Rough figures, taken from calculations and perturbed at random

According to approximate HSE06, a W atom occupying an In site in InGaZnO4 (P2/m) (an ordered alloy) (remark: W_In(+3) may not be converged) has a ε(+3/+2) above the valence band maximum of 2.25 eV.
According to approximate HSE06, the F_O-V_O pair in α-Al2O3 (R-3c) has a binding energy of the complex formed via F_O(+1) + v_O(0) → F_O–v_O(+1) of 0.05 eV.
According to approximate HSE06, a complex of As substituting for Si and the Ge monovacancy at nearest-neighbour separation in zinc-blende SiGe (F-43m) (an ordered alloy) (remark: As_Si–v_Ge(-1) can rearrange into a lower defect; As_Si–v_Ge(-2) can rearrange into a lower defect) has a (-1/-2) level measured from the valence band maximum of 1.1 eV.
According to approximate HSE06, the Si_Hf-O_i complex in HfZrO4 (Pc) (an ordered alloy) (remark: some electrons of Si_Hf–O_i(-4) may be the host's own; Si_Hf–O_i(-4) may not be converged; some electrons of Si_Hf(-2) may be the host's own) has a binding energy (positive if they attract) (Si_Hf(-2) + O_i(-2) → Si_Hf–O_i(-4)) of 0.08 eV.